Within ML-r2SCAN+rVV10, cubic YK2Cs3I6Cl2 (Fm-3m, no. 225) is found to have a CBM effective mass of 1.6 mₑ.
KInHgGeS4 (I-4) was studied in ML-DD-RSH-CAM with spin-orbit coupling, where its estimated electronic band gap equals 2.5 eV.
orthorhombic Zn10Au2Ca (Fmmm, no. 69) was studied in ML-r²SCAN, where its free-carrier plasma frequency equals 6.0 eV.
Within ML-r²SCAN, monoclinic SnLaF7 (P2_1, no. 4) is found to have a shear modulus μ of 22 GPa.
hexagonal AgIrSrGe (P6/mmm, no. 191) was studied in ML-r²SCAN, where its formation energy per atom equals -0.4 eV atom⁻¹.
Within ML-r2SCAN with HSE06's shift, hafnium barium titanium calcium oxide glass (Hf0.46Ba0.22Ti0.21Ca0.11O1.67) (remark: a learned potential made the glass; this method failed a lab check) is found to have an estimated Tauc gap of 4.7 eV.
orthorhombic MoNd3O7 (P2_12_12_1, no. 19) (temp. 300 K) was studied in ML-r2SCAN+U, where its isotope-pure lattice thermal conductivity (LTC) equals 2.1 W/m-K.
Within ML-r2SCAN, from the Fermi surface, FeCo5In4 (P4/mmm) is found to have an average unscreened plasma frequency of 3.9 eV.
orthorhombic Ir3NbMg2 (Cmmm, no. 65) was studied in ML-r²SCAN, where its shear modulus μ equals 97 GPa.
the orthorhombic Nb2B3(010)/rock-salt MgO(100) interface was studied in ML-r2SCAN+rVV10 with HSE06 band edges (remark: this method failed a lab check), where its n-type barrier height equals 2.1 eV.
The point defect Si_As in hexagonal SrAs (P-62m, no. 189) was studied in ML-HSE06 (remark: further charges may be stable), where its ε(-/0) − E_v equals 0.6 eV.
Within ML-HSE06, the (001) surface of monoclinic ZnCa2AsN (P2_1/m, no. 11) (from the bulk band edges) is found to have an ionization potential (IP) of 2.6 eV.
non-crystalline Co-B-Fe-Hf (31 at.% B, 12 at.% Fe and 9 at.% Hf, balance Co) was studied in ML-r²SCAN (remark: a learned potential made the glass; the modulus is about 15% above a fully relaxed glass's), where its Young's modulus E equals 199 GPa.
monoclinic K2MnH2Pt (P2_1/m, no. 11) was studied in ML-r2SCAN+rVV10, where its estimated electronic band gap equals 0.8 eV.
Within ML-r²SCAN, tetragonal Zn2MgF6 (P4_2/mnm, no. 136) is found to have a static dielectric constant of 7.
The (01-12) surface of rhombohedral Ta4Zr3Ba8O24 (R-3m, no. 166) was studied in ML-r²SCAN, where its ionization potential (IP) equals 4.9 eV.
Nb at infinite dilution in hexagonal C (P6_3/mmc, no. 194) was studied in ML-r2SCAN+rVV10, where its solution energy referenced to the solute's elemental chemical potential equals 4.8 eV.
Within ML-HSE06, triclinic Mo2TaIrSc17O36 (P1, no. 1) is found to have an estimated electronic band gap of 1.9 eV.
Within ML-r2SCAN+rVV10 with HSE06 band edges, the orthorhombic FeB(210)/cubic NaBr(100) interface (remark: this method failed a lab check) is found to have an n-type barrier height of 2.6 eV.
orthorhombic BeDyCsTe3 (Cmcm, no. 63) was studied in ML-r²SCAN, where its shear modulus μ equals 13 GPa.
Within ML-r²SCAN, the (010) surface of monoclinic In4RaTe7 (Pc, no. 7) is found to have a surface energy of 0.3 J m⁻².
Within ML-r2SCAN+rVV10 with HSE06 band edges, the point defect Si_Al in monoclinic Al2BaO4 (C2/m, no. 12) (remark: further charges may be stable) is found to have an ε(0/+) − E_v of 5.6 eV.
the PbGe0.5Zr0.5O3/NaTaO3 heterojunction, coherently strained to (001)-oriented Ba0.5Sr0.5TiO3 was studied in an ML model of a dielectric-dependent hybrid+SOC (remark: this method failed a lab check), where its conduction band offset ΔE_c (positive if lower in PbZr0.5Ge0.5O3) equals 0.1 eV.
The (201) surface of orthorhombic Sn4Y9S10 (Cmmm, no. 65) was studied in ML-r²SCAN, where its workfunction equals 3.5 eV.